Rough figures, taken from calculations and perturbed at random.

For a system consisting of Mg on Al's site next to a vacancy of Al in rhombohedral LaAlO3 (R-3c) (remark: the host may rearrange around Mg_Al–v_Al(0)), the approximate PBE0 (0/2-) charge transition level above the VBM is 2.17 eV.
For interstitial calcium diffusion in zinc-blende ZnS (F4̄3m, +2 charge state), approximate HSE06 gives the migration barrier for 3D diffusion as 1.0 eV.
Applied to Zr-doped Ta at 700 K, approximate r²SCAN gives the free energy change per solute atom on segregation from the bulk to grain boundaries as about -0.79 eV.
When a-Ti₀.₅₀(Si,Ge)0.50/Si₀.₅Ge₀.₅ interface model 4 with Sb_Ge in plane 4 (site 3, first shell of 1 Ge and 3 Si) is treated with approximate r²SCAN (VASP, relaxed), the segregation energy relative to the bulk is about -0.48 eV.
According to approximate r²SCAN (VASP, on a learned potential's structure, mesh ang: 32), the GB segregation energy E_seg per defect for the Ru grain boundary on (213̄0) with interstitial hole 1 occupied by C equals -1.85 eV.
Question: For I4/m Ba2CaWO6(001) on I4/mmm Ba2ZnN2(001), what is the Ec(Ba₂CaWO₆) - Ec(Ba₂ZnN₂) in approximate r²SCAN+rVV10 with HSE06 band edges? Answer: 1.96 eV.
